# Approximate values from a learned model for possibly hypothetical materials (not calculations)

CoPdSb6 (space group C2/m), (010) surface / ML-RPBE / WF 4.44 eV
Sb26Ge9Se65 glass / ML-r2SCAN with HSE06's shift (remark: a learned potential made the glass; this method failed a lab check) / estimated optical band gap Eg from the Tauc plot 1.52 eV